Crystal	Symmetry	Case	Functional	Valence band maximum below the vacuum level [eV]
InSbS3(001) surface	Pnma, #62	from the bulk band edges	ML-r²SCAN+rVV10	6.21